Approximate values from a learned model for real and hypothetical materials

Q: What does ML-r2SCAN on a learned potential's paths give for Ta migration by the interstitial mechanism in FrTaN2 [I-42d] (charge: 2, path: the easiest)?
A: The migration barrier is 1.61 eV.

Task: estimate the ML-HSE06 on a learned potential's paths result for Sc vacancy migration in AlO$_3$Sc [Pm$\bar{3}$m, #221] (ion charge: 3, path: the easiest).
Answer: migration barrier 2.06 eV

Task: estimate the ML-HSE06 on a learned potential's paths result for $\mathrm{Te_{i}}$ migration in GeTe$_4$Tl$_2$ [Pnma, #62] (path: the easiest).
Answer: migration barrier 0.36 eV

Q: What does ML-HSE06 on a learned potential's paths give for $\mathrm{O_{i}}$ migration in O$_{18}$Si$_4$Ta$_2$W$_3$ [P2$_1$, #4] (ion charge: 1, path: the easiest)?
A: The migration barrier is 1.20 eV.

Task: estimate the ML-HSE06 on a learned potential's paths result for O migration by the vacancy mechanism in GaFeO3 [R32] (charge: -2, path: the easiest).
Answer: migration barrier 1.06 eV

Task: estimate the ML-r2SCAN on a learned potential's paths result for Zn vacancy migration in BaO$_2$Zn [P3$_1$21, #152] (ion charge: 2, path: the easiest).
Answer: migration barrier 2.17 eV

Task: estimate the ML-r2SCAN on a learned potential's paths result for B vacancy migration in AsB$_2$Nb$_2$Ru$_5$ [P4/mbm, #127] (path: the easiest).
Answer: migration barrier 3.16 eV

Q: What does ML-r2SCAN on a learned potential's paths give for $\mathrm{Al_{i}}$ migration in Al$_2$Cu [Fm$\bar{3}$m, #225] (path: the easiest)?
A: The migration barrier is 0.96 eV.

Task: estimate the ML-r2SCAN+U on a learned potential's paths result for O vacancy migration in Nb$_3$O$_{24}$P$_6$W [R3, #146] (ion charge: 2, path: the easiest).
Answer: migration barrier 1.15 eV

Task: estimate the ML-HSE06 on a learned potential's paths result for $\mathrm{Ba_{i}}$ migration in Ag$_2$BaS$_4$Sn [I$\bar{4}$2m, #121] (ion charge: 3, path: the easiest).
Answer: migration barrier 0.59 eV

Q: What does ML-r2SCAN+U on a learned potential's paths give for O migration by the vacancy mechanism in BaTiO3 [R-3] (charge: -2, path: the easiest)?
A: The migration barrier is 0.48 eV.

Q: What does ML-r2SCAN on a learned potential's paths give for $\mathrm{Li_{i}}$ migration in AlLiMg$_2$S$_4$ [I$\bar{4}$2m, #121] (ion charge: 1, path: the easiest)?
A: The migration barrier is 0.56 eV.

Task: estimate the ML-r2SCAN on a learned potential's paths result for La vacancy migration in ClLa$_3$O$_8$Sn$_2$ [C2/c, #15] (ion charge: 3, path: the easiest).
Answer: migration barrier 2.36 eV

Q: What does ML-HSE06 on a learned potential's paths give for $\mathrm{Ca_{i}}$ migration in Al$_7$Ca$_{16}$GaIn$_8$Se$_{40}$ [P6$_3$/mmc, #194] (ion charge: 2, path: the easiest)?
A: The migration barrier is 1.05 eV.

Task: estimate the ML-r2SCAN on a learned potential's paths result for S vacancy migration in S$_2$Se$_3$Y$_4$ [C2/m, #12] (path: the easiest).
Answer: migration barrier 2.21 eV

Task: estimate the ML-r2SCAN on a learned potential's paths result for $\mathrm{Hf_{i}}$ migration in Hf$_{11}$Os$_4$ [Fm$\bar{3}$m, #225] (path: the easiest).
Answer: migration barrier 1.13 eV

Task: estimate the ML-r2SCAN on a learned potential's paths result for Th vacancy migration in Co$_4$FeTh [P$\bar{6}$m2, #187] (path: the easiest).
Answer: migration barrier 1.57 eV

Q: What does ML-r2SCAN on a learned potential's paths give for O migration by the interstitial mechanism in Ba5NiO2 [I4/mmm] (path: the easiest)?
A: The migration barrier is 0.74 eV.

Task: estimate the ML-r2SCAN on a learned potential's paths result for Zn vacancy migration in monoclinic O$_4$WZn (ion charge: 2, path: the easiest).
Answer: migration barrier 1.31 eV

Task: estimate the ML-r2SCAN on a learned potential's paths result for Ba vacancy migration in hexagonal perovskite Ba$_5$O$_{15}$Ta$_4$ (ion charge: 2, path: the easiest).
Answer: migration barrier 1.13 eV

Task: estimate the ML-r2SCAN on a learned potential's paths result for O vacancy migration in Ge$_3$O$_8$Ru [Immm, #71] (path: the easiest).
Answer: migration barrier 1.56 eV

Task: estimate the ML-r2SCAN on a learned potential's paths result for $\mathrm{Pd_{i}}$ migration in FePd$_6$V$_2$ [Fmmm, #69] (path: the easiest).
Answer: migration barrier 0.31 eV

Task: estimate the ML-r2SCAN on a learned potential's paths result for Hf migration by the interstitial mechanism in HfZrRh [I4mm] (path: the easiest).
Answer: migration barrier 0.60 eV

Task: estimate the ML-HSE06 on a learned potential's paths result for Hf migration by the vacancy mechanism in Hf3SiO8 [I-42m] (charge: 4, path: the easiest).
Answer: migration barrier 2.91 eV

Q: What does ML-HSE06 on a learned potential's paths give for O migration by the vacancy mechanism in Gd3Dy5O12 [Ia-3d] (charge: -2, path: the easiest)?
A: The migration barrier is 0.54 eV.

Task: estimate the ML-HSE06 on a learned potential's paths result for $\mathrm{Sc_{i}}$ migration in AlMgScSe$_5$Zn [R3m, #160] (ion charge: 1, path: the easiest).
Answer: migration barrier 1.24 eV

Q: What does ML-r2SCAN on a learned potential's paths give for $\mathrm{Cs_{i}}$ migration in As$_2$CsPTh$_2$ [P$\bar{3}$m1, #164] (ion charge: 2, path: the easiest)?
A: The migration barrier is 0.38 eV.

Q: What does ML-r2SCAN on a learned potential's paths give for Zn vacancy migration in Al$_2$Zn$_3$ [Immm, #71] (path: the easiest)?
A: The migration barrier is 0.43 eV.

Task: estimate the ML-r2SCAN on a learned potential's paths result for Sr migration by the interstitial mechanism in SrGeAs2 [I-42d] (charge: 2, path: the easiest).
Answer: migration barrier 0.42 eV

Task: estimate the ML-r2SCAN+rVV10 on a learned potential's paths result for Sc vacancy migration in CSc$_2$ [R$\bar{3}$m, #166] (path: the easiest).
Answer: migration barrier 1.59 eV

Q: What does ML-HSE06 on a learned potential's paths give for O migration by the vacancy mechanism in YGaO3 [Pnma] (charge: -2, path: the easiest)?
A: The migration barrier is 0.57 eV.

Task: estimate the ML-r2SCAN on a learned potential's paths result for Ca vacancy migration in Ca$_2$In$_2$S$_5$ [P$\bar{3}$m1, #164] (ion charge: 1, path: the easiest).
Answer: migration barrier 1.17 eV